ML estimates for materials that may not exist (not first-principles results).

(001)-oriented AgGa3P2S2 surface in P-4m2, tetragonal, from the bulk band edges by ML-r2SCAN+rVV10 => electron affinity 3.69 eV
CsCl in Fm-3m, (110) surface, from the bulk band edges by ML-hybrid DFT (HSE06) => electron affinity 0.42 eV
(11-1)-oriented Ba2SrMoO6 surface in C2/m, monoclinic, from the bulk band edges by ML-hybrid DFT (HSE06) => electron affinity 2.13 eV
(101)-oriented Sc2Se2S surface in I4_1md, tetragonal, from the bulk band edges by ML-hybrid DFT (HSE06) => electron affinity 4.51 eV
LiYMo2O8 (lithium yttrium molybdate) in P2/c, monoclinic, (10-1)-oriented surface, from the bulk band edges by ML-hybrid DFT (HSE06) => electron affinity 4.31 eV
(10-1)-oriented Li6LaAs3 surface in P1, triclinic, from the bulk band edges by ML-hybrid DFT (HSE06) => electron affinity 2.29 eV
(11-1)-oriented Fe2PdI8 surface in C2/m, monoclinic, from the bulk band edges by ML-hybrid DFT (HSE06) => electron affinity 5.04 eV
(110)-oriented LiAsF4 surface in P2_13, cubic, from the bulk band edges by ML-DFT (r2SCAN) => electron affinity 2.00 eV
ScVO4 (scandium vanadate) in I4_1/amd, tetragonal, (101)-oriented surface, from the bulk band edges by ML-hybrid DFT (HSE06) => electron affinity 3.46 eV
Zr2P3NO13 in Cc, (100) surface, from the bulk band edges by ML-hybrid DFT (HSE06) => electron affinity 5.72 eV
AgInO2 (silver indium oxide) in P6_3/mmc, hexagonal, (10-10)-oriented surface, from the bulk band edges by ML-DFT (r2SCAN) => electron affinity 5.02 eV
(210)-oriented BaRa3Lu4O10 surface in Fdd2, orthorhombic, from the bulk band edges by ML-DFT (r2SCAN) => electron affinity 0.81 eV
(001)-oriented Cd2GeSiAs4 surface in I-4, tetragonal, from the bulk band edges by ML-r2SCAN+rVV10 => electron affinity 4.52 eV
(10-1)-oriented RhInF6 surface in P-1, triclinic, from the bulk band edges by ML-hybrid DFT (HSE06) => electron affinity 5.55 eV
(0001)-oriented PdGeF6 surface in R-3, rhombohedral, from the bulk band edges by ML-hybrid DFT (HSE06) => electron affinity 6.04 eV
(100)-oriented Ca3Ga3N5 surface in C2/c, monoclinic, from the bulk band edges by ML-hybrid DFT (HSE06) => electron affinity 0.57 eV
Sr2CeO4 (distrontium cerate) in Fddd, orthorhombic, (110)-oriented surface, from the bulk band edges by ML-DFT (r2SCAN) => electron affinity 1.74 eV
B5Gd3O12 in P1, (001) surface, from the bulk band edges by ML-DFT (r2SCAN) => electron affinity 2.10 eV
CaW2O6 in P1, (1-10) surface, from the bulk band edges by ML-DFT (r2SCAN) => electron affinity 3.85 eV
(110)-oriented InAlN2 surface in Pmc2_1, orthorhombic, from the bulk band edges by ML-hybrid DFT (HSE06) => electron affinity 3.42 eV
(102)-oriented KMnBr2Cl surface in P4/mmm, tetragonal, from the bulk band edges by ML-hybrid DFT (HSE06) => electron affinity 2.67 eV
Ag2GeSeS2 in Cmc21, (100) surface, from the bulk band edges by ML-hybrid DFT (HSE06) => electron affinity 4.57 eV
LiCdF3 in Pm-3m, (210) surface, from the bulk band edges by ML-r2SCAN+U => electron affinity 3.80 eV
LiAlBr4 in P21/c, (010) surface, from the bulk band edges by ML-hybrid DFT (HSE06) => electron affinity 2.30 eV